# Learned estimates of DFT results for known or invented materials (not calculations)

We ran ML-DFT-r2SCAN on Ba<sub>2</sub>ZnGa<sub>3</sub>Al<sub>4</sub> [P-4m2] and found that its interband ε2 (1 eV) is 23.2.

When GaSi<sub>8</sub>P<sub>7</sub>Ir<sub>2</sub> [C2] is calculated with ML-DFT-r2SCAN, the largest thickness coupling k2 is 0.12 %.

We ran ML-r2SCAN+rVV10 and r2SCAN on Mg2Ge2AsP3 [C2] and found that its mean longitudinal polar phonon is 45.0 meV.

We ran ML-DFT-r2SCAN on Sc<sub>3</sub>In<sub>5</sub> [Pnma] and found that its cohesive energy is 3.48 eV/atom.

When NiPd<sub>2</sub>Te<sub>2</sub> [C2] is calculated with ML-DFT-r2SCAN, the absorption of a small sphere in water (700 to 1350 nm) is 5.18 μm²/μm³.

We ran ML-r2SCAN+U on Mn<sub>4</sub>Te<sub>4</sub>Rh<sub>5</sub>Se<sub>18</sub>O<sub>8</sub> [P-31c] and found that its magnetisation is 0.001 T.

When amorphous Mg85Sc9Al6 oxide is calculated with ML-r2SCAN+rVV10 (remark: a learned potential made the glass), the mean bond length is 2.027 Å.

We ran ML-r2SCAN and HSE06 on Ba2CuTeO6 [I4/mmm, tetragonal] and found that its reflectance below the gap is 0.120.